All results below come from a machine-learned surrogate that estimates what the named method would give; none is a calculation or measurement. Some random noise has been added.

The estimated r2SCAN+rVV10 functional places the relaxed separation work (lower of the values for leaving the impurity on the film or on the substrate) for an interface holding sulfur impurities at 7.7e14 cm⁻² between V (110) and MgAl2O4 (001) (remark: this method failed a lab check: a work of adhesion's change between two substrates) at 0.40 J/m^2.
The entry for a single carbon interstitial where NbPt2 meets SiGe (110) (remark: an idealized interface) records the estimated r2SCAN interfacial segregation energy as -1.3 eV.
For reference, the estimated HSE06 binding energy of the complex (neutral defects, positive if bound) for a defect pair of an interstitial iron atom and an interstitial tantalum atom (Fe_i–Ta_i) in 4H-SiC is 2.60 eV.
As for the Tl (0001)-on-O-terminated PtCoO2 (0001) interface carrying chlorine at 5.6 atoms per nm² (remark: this method has passed no lab check, and failed one on pairs that react), the separation energy per unit area (after relaxation, impurity kept on the side that minimizes the energy) with estimated r2SCAN+rVV10 comes out at 2.22 J/m^2.
Method: estimated r2SCAN; property: segregation energy; structure: V on Ge (100) with substitutional bismuth at the interface (remark: an idealized interface); value: -1.20 eV.
For a system consisting of the nearest-neighbour pair of substitutional cobalt on the Te site and the arsenic-on-Mo substitution in 1L MoTe2, the estimated HSE06 neutral binding energy (referenced to the two isolated neutral defects, positive if pairing is favoured) is 1.70 eV.
Based on estimated HSE06, the association energy for neutral pair from neutral constituents (energy released on pairing) for the (Nb_i + Sr_Ge) complex in germanium (Ge) is estimated at 2.7 eV.
Estimated r2SCAN+rVV10 puts the relaxed separation work (lower of the values for leaving the impurity on the film or on the substrate) for the Mo (110)/rutile-type SiO2 (100) stack with 9.0 atoms of nitrogen per square nanometre between the layers (remark: this method failed a lab check: a work of adhesion's change between two substrates) at 1.1 J/m^2.
